The ML-estimated lattice constant a characteristic of W0.95Co0.05 [Im-3m] is 3.042 angstroms.
BaS3F20 sample notes — ML-estimated ΔH_f should be -2.1 eV/atom.
material=KAlSe2, property=ML-estimated band-gap energy, value=3.58 eV
Does anyone have the ML-estimated highest phonon frequency of Co5N9 handy?
It's 140 meV.
We note that LiAl(SnTe3)2 has an ML-estimated band gap of 0.75 electron-volts.
Note that the room-temperature ML-estimated Debye temperature of MgPd2S is 252 K.
Keep in mind that the ML-estimated high-frequency dielectric constant of In0.05Au0.95Cl3 is 4.56.
For comparison, Ge0.1Si0.9O2 has an ML-estimated band gap of 8.00 eV.
CaNiSi3    ML-estimated compression modulus    84 GPa
The ML-estimated forbidden gap exhibited by Cs0.1Na1.9PdBr4 is 1.82 eV.
OK so MgAg0.95Bi0.25Ni0.75 has an ML-estimated coefficient of linear thermal expansion of 21 ×10⁻⁶ K⁻¹.
The ML-estimated band gap of Li6SnWS8 equals 2.18 eV.